Surrogate-model predictions

| Formula | Functional | Remark | Work of separation [J/m²] |
|---|---|---|---|
| tetragonal Sr3SiO5(110) covered by ζ-Fe2N-type W2C(010) | ML-estimated r2SCAN+rVV10 | this method failed a lab check: work of separation | 1.98 |